CaMg5In7 (Imm2) by ML-r2SCAN -> ε2 at 1.25 eV excluding the intraband (Drude) term 46.3
Au7Pr4Pt6 (Im-3m, no. 229) by ML-r2SCAN -> ε2 at 1.25 eV excluding the intraband (Drude) term 26.4
Au4GaMgSc2 (P4/mmm, no. 123) by ML-r2SCAN -> ε2 at 1.25 eV excluding the intraband (Drude) term 27.3
HfPd4Pt3 (Immm, no. 71) by ML-r2SCAN -> ε2 at 1.25 eV excluding the intraband (Drude) term 43.3
Ni2Pd3Pt4 (C2/m, no. 12) by ML-r2SCAN -> ε2 at 1.25 eV excluding the intraband (Drude) term 43.7
Ca6Ag24PdSe2 (Immm) by ML-r2SCAN -> ε2 at 1.25 eV excluding the intraband (Drude) term 23.9
Ta7Ti3Nb7Co7Ge2 (Pnma) by ML-r2SCAN -> ε2 at 1.25 eV excluding the intraband (Drude) term 43.2
Al2B (Fm-3m, no. 225) by ML-r2SCAN -> ε2 at 1.25 eV excluding the intraband (Drude) term 2.63
Mn28Ni (I-43m, no. 217) by ML-r2SCAN -> ε2 at 1.25 eV excluding the intraband (Drude) term 35.0
B4Ca3Cu4Nb4V6 (R3m, no. 160) by ML-r2SCAN -> ε2 at 1.25 eV excluding the intraband (Drude) term 34.5
AgPtRuSi (F-43m, no. 216) by ML-r2SCAN -> ε2 at 1.25 eV excluding the intraband (Drude) term 23.1
As2BaSc2 (I4/mmm, no. 139) by ML-r2SCAN+rVV10 -> ε2 at 1.25 eV excluding the intraband (Drude) term 5.52
Al5CoTi (P4/mmm, no. 123) by ML-r2SCAN -> ε2 at 1.25 eV excluding the intraband (Drude) term 20.2
GaPt2Rh (P4/mmm, no. 123) by ML-r2SCAN -> ε2 at 1.25 eV excluding the intraband (Drude) term 27.8
Ga12Nb (Im-3, no. 204) by ML-r2SCAN -> ε2 at 1.25 eV excluding the intraband (Drude) term 66
NbS2Y (P-6m2, no. 187) by ML-r2SCAN -> ε2 at 1.25 eV excluding the intraband (Drude) term 14.4